Estimated by a model fitted to DFT

zinc-blende GaAs [F-43m], nearest-neighbor pair of a fluorine atom at an interstitial site and a missing gallium atom
functional: ML-HSE06
defect-pair binding energy for v_Ga(-2) + F_i(-1) → v_Ga–F_i(-3): 0.14 eV

diamond cubic silicon, complex formed by Ag on a lattice site and the vanadium interstitial
functional: ML-estimated HSE06
complex binding energy (EF = Ev + Eg/2, energy cost of separating the pair): 1.63 eV

w-AlN, Mo on Al's site next to Sr on Al's site
functional: ML-estimated HSE06
stabilization energy of the pair in Mo_Al(+1) + Sr_Al(-1) → Mo_Al–Sr_Al(0): 0.76 eV

4H-SiC [P63mc], Mg_Si-Na_Si complex
functional: ML-HSE06
binding energy (positive if they attract) (Mg_Si(-1) + Na_Si(-1) → Mg_Si–Na_Si(-2)): 0.17 eV

bixbyite Sc2O3, interstitial Cr next to interstitial N
functional: estimated HSE06
E_B (neutral): 2.81 eV

bixbyite In2O3 [Ia-3], complex of a vacant O site and one Ca atom in place of a host In atom at nearest-neighbour separation
functional: ML-predicted HSE06
binding energy of the pair in charge state +1: 1.02 eV

monoclinic HfO2, Re replacing a Hf atom next to the O vacancy
functional: ML-estimated HSE06
association energy for Re_Hf(0) + v_O(+1) → Re_Hf–v_O(+1): 0.67 eV

zinc-blende InP, B on In's site next to interstitial Cr
functional: ML-estimated HSE06
binding energy of the pair in charge state +1: 0.3 eV

InGaZnO4 [P2/m], Ti_Ga-Y_Ga pair, an ordered alloy
functional: ML-estimated HSE06
binding energy (positive if they attract) (between neutral defects): 0.14 eV

zinc-blende SiGe [F-43m], S_Ge substitutional defect with a single Ge vacancy as its nearest neighbour, an ordered alloy
functional: ML-HSE06
binding energy when E_F lies at the conduction band's bottom: 1.56 eV

2H-MoS2, Mg-on-Mo substitution immediately neighbouring O on the S sublattice
functional: ML-predicted HSE06
binding energy evaluated at the valence band's top: 0.86 eV

hexagonal GaN, 1NN complex of the Li_Ga substitutional defect with an empty Ga lattice site
functional: ML-HSE06
binding energy of the pair in charge state +1: 1.85 eV

HfZrO4 [Pc], Cu on Zr's site next to interstitial O, an ordered alloy
functional: surrogate HSE06
binding energy (positive if they attract) (Cu_Zr(-2) + O_i(-2) → Cu_Zr–O_i(-4)): 0.15 eV

α-Al2O3, Ca_Al-F_O pair
functional: ML-estimated HSE06
binding energy (positive if they attract) (Fermi level at the valence band's top): 0.02 eV

zinc-blende CdTe, interstitial Cr next to interstitial Cr
functional: estimated HSE06
stabilization energy of the pair in Cr_i(+1) + Cr_i(+1) → Cr_i–Cr_i(+2): 0.19 eV

cubic BN, complex of sulfur replacing a nitrogen atom and tungsten substituting for boron
functional: ML-predicted HSE06
binding energy (positive if they attract) (S_N(+1) + W_B(0) → S_N–W_B(+1)): 0.58 eV

CaF2 [Fm-3m], nearest-neighbour pair of a single W atom replacing Ca and F at an interstitial site
functional: ML-estimated HSE06
binding energy (positive if they attract) (between neutral defects): 5.52 eV

tungstenite (WS2) [P63/mmc], complex of a fluorine atom occupying a sulfur site and an extra, interstitial lithium atom
functional: surrogate HSE06
binding energy when E_F lies at mid-gap: 0.16 eV

Si2N2O [Cmc21], Mg on Si's site next to S on O's site
functional: ML-HSE06
charge-conserving binding energy for Mg_Si(0) + S_O(0) → Mg_Si–S_O(0): 2.62 eV

β-Si3N4, Ag_Si substitution paired with a hydrogen interstitial
functional: ML-estimated HSE06
fixed-charge binding energy for Ag_Si(0) + H_i(+1) → Ag_Si–H_i(+1): 0.78 eV

cubic Y2O3, In_Y-V_O pair
functional: ML-estimated HSE06
binding energy of the +2 complex: 0.52 eV

α-quartz SiO2, 1NN complex of the Se_O substitutional defect with Hf on the Si sublattice
functional: ML-estimated HSE06
energy released by the reaction Hf_Si(0) + Se_O(+2) + 2 h⁺ → Hf_Si–Se_O(+4): 2.37 eV

quartz-type GeO2, nearest-neighbor pair of a H interstitial and In replacing a Ge atom
functional: estimated HSE06
pair binding energy at total charge 0: 1.25 eV

beta-Ga2O3, single Mg atom replacing Ga next to Cu occupying one Ga site
functional: ML-estimated HSE06
binding energy of the pair in charge state -3: -0.74 eV